Values estimated by a neural network for known or invented materials (not first-principles results):

According to ML-r2SCAN meta-GGA, Na₂GaO₂(OH) (Pnma, No. 62) has a frequency of the highest longitudinal optical (LO) mode at the Γ point of 3516 cm^-1. According to ML-r2SCAN meta-GGA, Sr₅Cu₂O₈ (I4/mmm, No. 139) has a frequency of the highest longitudinal optical (LO) mode at the Γ point of 622 cm^-1. According to ML-r2SCAN+rVV10, NH₄F (ammonium fluoride) (P4/nmm, No. 129) has a frequency of the highest longitudinal optical (LO) mode at the Γ point of 3560 cm^-1. At the ML-r2SCAN meta-GGA level, Ca₂Be₃Se₂S₃ (P1̄, No. 2) shows a frequency of the highest longitudinal optical (LO) mode at the Γ point of 651 cm^-1. According to ML-r2SCAN+rVV10, BaAgCuGeS₄ (C2, No. 5) has a frequency of the highest longitudinal optical (LO) mode at the Γ point of 415 cm^-1. At the ML-r2SCAN meta-GGA level, RaPb₂BrF₅ (P4/nmm, No. 129) shows a frequency of the highest longitudinal optical (LO) mode at the Γ point of 390 cm^-1. At the ML-r2SCAN meta-GGA level, CaAsF₅ (P1̄, No. 2) shows a frequency of the highest longitudinal optical (LO) mode at the Γ point of 642 cm^-1. According to ML-r2SCAN meta-GGA, InSbSeF₇ (I4̄2d, No. 122) has a frequency of the highest longitudinal optical (LO) mode at the Γ point of 629 cm^-1. At the ML-r2SCAN meta-GGA level, MgBa₅O₆ (C2/m, No. 12) shows a frequency of the highest longitudinal optical (LO) mode at the Γ point of 504 cm^-1. According to ML-r2SCAN meta-GGA, MgBeTe₂ (P3m1, No. 156) has a frequency of the highest longitudinal optical (LO) mode at the Γ point of 446 cm^-1. At the ML-r2SCAN meta-GGA level, RaAl₄O₇ (P2/c, No. 13) shows a frequency of the highest longitudinal optical (LO) mode at the Γ point of 989 cm^-1. According to ML-r2SCAN+rVV10, Li2CdGeTe2S2 (C2) has a frequency of the highest longitudinal optical (LO) mode at the Γ point of 417 cm^-1. At the ML-r2SCAN+rVV10 level, ordered MnIn₂TeSe₁.₅S₁.₅ (Pmn2₁, No. 31) shows a frequency of the highest longitudinal optical (LO) mode at the Γ point of 338 cm^-1. According to ML-r2SCAN+rVV10, Y₅Bi₂P₃Se₁₅ (Pna2₁, No. 33) has a frequency of the highest longitudinal optical (LO) mode at the Γ point of 418 cm^-1. According to ML-r2SCAN meta-GGA, Lu₂Cu₂O₅ (Pbam, No. 55) has a frequency of the highest longitudinal optical (LO) mode at the Γ point of 699 cm^-1. At the ML-r2SCAN+rVV10 level, UAl2O6 (C2/c) shows a frequency of the highest longitudinal optical (LO) mode at the Γ point of 950 cm^-1. At the ML-r2SCAN meta-GGA level, Li₂BO₂(OH) (Pnma, No. 62) shows a frequency of the highest longitudinal optical (LO) mode at the Γ point of 3263 cm^-1. According to ML-r2SCAN+rVV10, K₂Mn₃Te₄ (Cmc2₁, No. 36) has a frequency of the highest longitudinal optical (LO) mode at the Γ point of 224 cm^-1. At the ML-r2SCAN+U level, Li₂ZnO₂ (Immm, No. 71) shows a frequency of the highest longitudinal optical (LO) mode at the Γ point of 701 cm^-1. At the ML-r2SCAN+rVV10 level, Ge₆H₁₂Li₂O₁₂I₂ (P1̄, No. 2) shows a frequency of the highest longitudinal optical (LO) mode at the Γ point of 3637 cm^-1. According to ML-r2SCAN+U, RbAg2FeV2O8 (P-3) has a frequency of the highest longitudinal optical (LO) mode at the Γ point of 931 cm^-1. At the ML-r2SCAN meta-GGA level, ordered AlAs₀.₇₅P₀.₂₅ (P4̄3m, No. 215) shows a frequency of the highest longitudinal optical (LO) mode at the Γ point of 436 cm^-1. At the ML-r2SCAN meta-GGA level, Rb₂Li₂SiO₄ (P1̄, No. 2) shows a frequency of the highest longitudinal optical (LO) mode at the Γ point of 975 cm^-1. At the ML-r2SCAN meta-GGA level, Ga₂CS (I4̄2d, No. 122) shows a frequency of the highest longitudinal optical (LO) mode at the Γ point of 739 cm^-1.